MgBeTe2 (I-42d, tetragonal), point defect F_{Te} | an ML model of the study of a defect (r²SCAN, against HSE06's band edges, with one trapped carrier's self-interaction removed) (remark: further charges may be stable) | defect formation energy at mid-gap under the most favorable growth conditions 2.05 eV
Y2SiO5 (C2/c), P on Si's site | an ML model of the study of a defect (r²SCAN, against HSE06's band edges) (remark: further charges may be stable) | defect formation energy at mid-gap under the most favorable growth conditions -0.64 eV